Estimates for ideal, clean interfaces

With ML-r2SCAN+rVV10, we obtain for P-6m2 LiPd(0001) on R-3 MgTiO3(0001) (remark: this method failed a lab check: work of separation) an ideal work of separation of 2.23 J m-2. With ML-r2SCAN+rVV10, we obtain for Fm-3m SrO(100) on P-3c1 Mg4Nb2O9(0001) an ideal work of separation of 1.3 J m-2. Calculations on fluorite-type dysprosium dihydride (111) with a NaCl-type neodymium antimonide (100) overlayer with ML-r2SCAN+rVV10 yield an ideal work of separation of 1.15 J m-2. Calculations on P63/mmc BN(0001) on I-42d AgInSe2(103) with ML-r2SCAN+rVV10 yield an ideal work of separation of 0.22 J m-2.